Estimates for ideal, clean interfaces

β-Ta2N(10-10) on a rhombohedral ZnPdF6(01-12) substrate by estimated r²SCAN+rVV10 (remark: this method failed a lab check: work of separation) => ideal work of separation 5.72 J/m^2
Im-3m Cs(110) on Fd-3m MgRh2O4(110) by estimated r²SCAN+rVV10 (remark: this method failed a lab check: work of separation) => ideal work of separation 1.8 J/m^2
P4/mbm V3B2(100) on F-43m SiC(110) by estimated r²SCAN+rVV10 (remark: this method failed a lab check: work of separation) => ideal work of separation 4.07 J/m^2
orthorhombic TiGe2(010) on a cubic FeSi(110) substrate by estimated r²SCAN+rVV10 (remark: this method failed a lab check: work of separation) => ideal work of separation 2.75 J/m^2
cubic ZrB12(100) on a monoclinic NbSb2(20-1) substrate by estimated r²SCAN+rVV10 => ideal work of separation 1.86 J/m^2
fluorite-type PrH2(110) on a cubic TmMg(100) substrate by estimated r²SCAN+rVV10 => ideal work of separation 1.76 J/m^2
hexagonal Sc2O2S(0001) on a cubic BaZrO3(100) substrate by estimated r²SCAN+rVV10 => ideal work of separation 1.25 J/m^2
hexagonal Cd(0001) on a tetragonal CuGaS2(101) substrate by estimated r²SCAN+rVV10 (remark: this method failed a lab check: work of separation) => ideal work of separation 0.65 J/m^2
orthorhombic CaTi2O4(021) on a SiC(110) (F-43m) substrate by estimated r²SCAN+rVV10 (remark: this method failed a lab check: work of separation) => ideal work of separation 3.4 J/m^2
cubic HfW2(100) on a tetragonal Sr4As2O(001) substrate by estimated r²SCAN+rVV10 (remark: this method failed a lab check: work of separation) => ideal work of separation 1.86 J/m^2
β-Ta2N(0001) on a tetragonal HgCdTe2(001) [zincblende (100)] substrate by estimated r²SCAN+rVV10 (remark: this method failed a lab check: work of separation) => ideal work of separation 2.34 J/m^2
cubic BaMoO3(110) on a cubic ZnSe(110) substrate by estimated r²SCAN+rVV10 (remark: this method failed a lab check: work of separation) => ideal work of separation 1.04 J/m^2
film of Ni(001) on N-terminated Ta2N(−12−11) by estimated r²SCAN+rVV10 (remark: this method has passed no lab check, and failed one on pairs that react) => ideal work of separation 4.21 J/m^2
P63/mmc CuS(0001) on Pnma SrRuO3(100) by estimated r²SCAN+rVV10 => ideal work of separation 1.54 J/m^2
Pnma Pt3Ge2(100) on Pm-3m Ca3BiN(110) by estimated r²SCAN+rVV10 (remark: this method failed a lab check: work of separation) => ideal work of separation 1.94 J/m^2
trigonal HfSe2(0001) on a tetragonal SnO2(101) substrate by estimated r²SCAN+rVV10 => ideal work of separation 0.31 J/m^2
pyrite-type PdAs2(111) on a rhombohedral Bi2Te2S(0001) substrate by estimated r²SCAN+rVV10 (remark: this method failed a lab check: work of separation) => ideal work of separation 0.78 J/m^2
bcc V(110) on an orthorhombic CaZrO3(100) substrate by estimated r²SCAN+rVV10 (remark: this method failed a lab check: work of separation) => ideal work of separation 2.56 J/m^2
film of Cd(0001) on W-terminated WC(0001) by estimated r²SCAN+rVV10 (remark: this method has passed no lab check, and failed one on pairs that react) => ideal work of separation 2.4 J/m^2
hexagonal MoN(11-20) on an orthorhombic OsP2(001) substrate by estimated r²SCAN+rVV10 (remark: this method failed a lab check: work of separation) => ideal work of separation 3.68 J/m^2
hexagonal Ru(0001) on an ε-ZnO2H2(010) substrate by estimated r²SCAN+rVV10 (remark: this method failed a lab check: work of separation) => ideal work of separation 1.67 J/m^2
cubic ScAuSn(110) on a hexagonal CrSi2(10-10) substrate by estimated r²SCAN+rVV10 => ideal work of separation 3.19 J/m^2
Fm-3m Rh2P(100) on P21/c NdS2(010) by estimated r²SCAN+rVV10 (remark: this method failed a lab check: work of separation) => ideal work of separation 2.42 J/m^2
tetragonal Zr3Si(100) on a cubic RuS2(100) substrate by estimated r²SCAN+rVV10 (remark: this method failed a lab check: work of separation) => ideal work of separation 3.4 J/m^2
monoclinic Ni5Ge3(100) on a hexagonal AuSn(10-11) substrate by estimated r²SCAN+rVV10 => ideal work of separation 2.4 J/m^2
rhombohedral Al2O3(01-12) on a monoclinic HgCdO2(11-1) substrate by estimated r²SCAN+rVV10 => ideal work of separation 1.77 J/m^2
cubic YPd3(110) on a cubic KMgF3(100) substrate by estimated r²SCAN+rVV10 (remark: this method failed a lab check: work of separation) => ideal work of separation 1 J/m^2
antifluorite Rh2P(111) on a tetragonal Ti5Se4(110) substrate by estimated r²SCAN+rVV10 => ideal work of separation 1.76 J/m^2
Fm-3m NiO(100) on Fm-3m LiI(110) by estimated r²SCAN+rVV10 => ideal work of separation 0.37 J/m^2
Pm-3m NdCd(111) on C2/m Nb2Se(100) by estimated r²SCAN+rVV10 => ideal work of separation 1.91 J/m^2
hexagonal YB2(10-11) on a cubic ZrN(100) substrate by estimated r²SCAN+rVV10 => ideal work of separation 1.89 J/m^2
fcc Ac(110) on an orthorhombic LaFeO3(100) substrate by estimated r²SCAN+rVV10 (remark: this method failed a lab check: work of separation) => ideal work of separation 1.69 J/m^2